Neural-network predictions for materials that may not exist.

When a N-for-O substitution (N_O) in BaZnBO3F [P-6] (in the growth that favours it most) is calculated with ML-r2SCAN with HSE06 band edges (remark: further charges may be stable), the formation energy with Fermi level at valence band top (charge +1) is 2.1 eV.
When CuPd4Mn3 [Fmmm] is calculated with ML-DFT (r2SCAN), the elastic constant (C33) is 211 GPa.